ML estimates for real and hypothetical materials (not calculations):

Compound, Symmetry, System, Functional, E_vac − E_VBM [eV]
(100)-oriented C₁₇H₁₂F₁₂N₁₂ surface, I4̄, -, ML-r²SCAN+rVV10, 6.88
Cs4KSnSbAs2, P21/m, (10-2) surface, ML-r2SCAN meta-GGA, 1.95
Be2HfTiN4, Pc, (010) surface, ML-DFT (PBEsol), 4.89
(001)-oriented K₂MgTe₂ surface, Ibam, -, ML-r²SCAN+rVV10, 4.28
(011)-oriented KAgZn₂P₂Se₆ surface, I222, -, ML-r2SCAN meta-GGA, 4.97
RbBe4As2P, R-3m, (10-14) surface, ML-r²SCAN+rVV10, 3.67
(112)-oriented CsBaBi surface, P4/nmm, -, ML-r2SCAN meta-GGA, 2.55
(311̄)-oriented Zr₂TiO₆ surface, P2₁/c, -, ML-r2SCAN meta-GGA, 7.03
(101̄)-oriented Ca₃Al₂P₄ surface, C2/c, -, ML-r²SCAN+rVV10, 4.35
(101)-oriented RbNaLa₂V₂O₈ surface, P2₁/m, -, ML-r2SCAN meta-GGA, 1.94
(011)-oriented K₂AgCaBr₅ surface, Cmc2₁, -, ML-r²SCAN+rVV10, 5.91
(100)-oriented C₇H₆N₆O₂ surface, P1̄, -, ML-r2SCAN meta-GGA, 6.11
(110)-oriented CdBr₂ surface, P4₂/mnm, -, ML-r2SCAN meta-GGA, 7.26
(131)-oriented HgInO₂ surface, C2/m, -, ML-r2SCAN meta-GGA, 5.61
(011̄2)-oriented K₂Ba₃Sr₃Ca₂B₆N₁₂ surface, R3̄m, -, ML-r2SCAN meta-GGA, 2.56
(001)-oriented GaNbO₃ surface, P2₁/c, -, ML-r2SCAN meta-GGA, 5.45